Predictions of a model fitted to DFT for materials that may not exist (not calculations):

Calculations on Tl3Cd2MnF9 [P-3m1] with ML-r2SCAN+U yield a hole density of states mass of 6.2 m_e.
With ML-r2SCAN+U, we obtain for monoclinic Ca₂CoF₆ [P2₁/c] a hole density of states mass of 25.6 m_e.